Machine-learning estimates, not calculations

Pm-3m TiRe(110) on Fm-3m NaI(100) | estimated r2SCAN+rVV10 (remark: this method failed a lab check: work of separation) | work of separation: 0.76 J/m²
cubic ZrIr3(100) on hexagonal NiSb(10-11) | estimated r2SCAN+rVV10 | work of separation: 4 J/m²
face-centered cubic Au(110) on palmierite-type Ba3V2O8(0001) | estimated r2SCAN+rVV10 (remark: this method failed a lab check: work of separation) | work of separation: 0.52 J/m²
orthorhombic CaH2(011) on tetragonal PtS(110) | estimated r2SCAN+rVV10 | work of separation: 2.39 J/m²
Pt(001)/W2C(111) interface | estimated r2SCAN+rVV10 (remark: this method has passed no lab check, and failed one on pairs that react) | work of separation: 4.53 J/m²
Pnma Ir2Si(001) on Cmc21 MoP2(010) | estimated r2SCAN+rVV10 | work of separation: 2.56 J/m²
Tl(0001)/Pd2Si(11−21) interface | estimated r2SCAN+rVV10 (remark: this method has passed no lab check, and failed one on pairs that react) | work of separation: 1.51 J/m²
Pm-3m TbHg(100) on Pm-3m Sr3SnO(100) | estimated r2SCAN+rVV10 | work of separation: 1.88 J/m²
tetragonal Ba2SnO4(001) on tetragonal ZnGa2Te4(100) | estimated r2SCAN+rVV10 | work of separation: 0.33 J/m²
C2/m Ni3Sn4(001) on P4/nmm ThOS(001) | estimated r2SCAN+rVV10 (remark: this method failed a lab check: work of separation) | work of separation: 0.89 J/m²
rhombohedral RbDyO2(10-14) on cubic ZnS(110) | estimated r2SCAN+rVV10 | work of separation: 0.69 J/m²
rhombohedral Sb2TeSe2(0001) on ferroelectric orthorhombic HfO2(100) | estimated r2SCAN+rVV10 | work of separation: 0.33 J/m²
Ir(001)/B-ended HfB2(0001) interface | estimated r2SCAN+rVV10 (remark: this method has passed no lab check, and failed one on pairs that react) | work of separation: 5.4 J/m²
hexagonal WB2(10-12) on orthorhombic V3B4(001) | estimated r2SCAN+rVV10 | work of separation: 5.22 J/m²
P4/mmm FePt(001) on Pnma LaScO3(100) | estimated r2SCAN+rVV10 (remark: this method failed a lab check: work of separation) | work of separation: 1.9 J/m²
body-centered cubic V(110) on orthorhombic InI(010) | estimated r2SCAN+rVV10 (remark: this method failed a lab check: work of separation) | work of separation: 1.38 J/m²
cubic MgSe2(110) on half-Heusler TmNiSb(110) | estimated r2SCAN+rVV10 | work of separation: 1.88 J/m²
hexagonal Ti2GaC(0001) on cubic Cu3TaSe4(110) | estimated r2SCAN+rVV10 (remark: this method failed a lab check: work of separation) | work of separation: 2.5 J/m²
P-421c Pd4Se(100) on Immm CsS(101) | estimated r2SCAN+rVV10 (remark: this method failed a lab check: work of separation) | work of separation: 1.29 J/m²
Cu3Au-type HfIr3(111) on hexagonal Re(0001) | estimated r2SCAN+rVV10 | work of separation: 6.37 J/m²
P4/nmm PrOI(001) on R-3m B6P(10-11) | estimated r2SCAN+rVV10 | work of separation: 0.28 J/m²
P-62m TaN(10-10) on Pnma HfSi(210) | estimated r2SCAN+rVV10 | work of separation: 3.43 J/m²
fcc Cu(100) on A15 Nb3Te(111) | estimated r2SCAN+rVV10 | work of separation: 3.25 J/m²
body-centered cubic Mo(100) on hexagonal NbAu2(11-20) | estimated r2SCAN+rVV10 | work of separation: 4.19 J/m²
cubic La(111) on tetragonal RbN3(100) | estimated r2SCAN+rVV10 (remark: this method failed a lab check: work of separation) | work of separation: 0.81 J/m²
hexagonal InN(0001)A on cubic BeS(111)B | estimated r2SCAN+rVV10 | work of separation: 3.9 J/m²
FeB-type TiB(001) on cubic InAs(100) | estimated r2SCAN+rVV10 (remark: this method failed a lab check: work of separation) | work of separation: 2.74 J/m²
monoclinic Nb6C5(110) on monoclinic TaSe3(10-1) | estimated r2SCAN+rVV10 | work of separation: 1.77 J/m²
tetragonal Ti2N(110) on 4H-CdBr2(0001) | estimated r2SCAN+rVV10 (remark: this method failed a lab check: work of separation) | work of separation: 1.48 J/m²
tetragonal MoSi2(110) on trigonal HfTe2(0001) | estimated r2SCAN+rVV10 | work of separation: 0.83 J/m²
hexagonal Mo2GaC(0001) on α-W(110) | estimated r2SCAN+rVV10 | work of separation: 5.84 J/m²
TaN(11-20) [P-6m2] on trigonal Mg3Nb6O11(0001) | estimated r2SCAN+rVV10 (remark: this method failed a lab check: work of separation) | work of separation: 2.34 J/m²